Predictions of a model fitted to DFT for materials that may not exist (not first-principles results):

ML-r2SCAN with HSE06 band edges run on HgO in Fm-3m, #225, Cu dopant on a Hg site, in the growth that favours it most (remark: further charges may be stable) finished: defect formation energy at mid-gap = 0.4 eV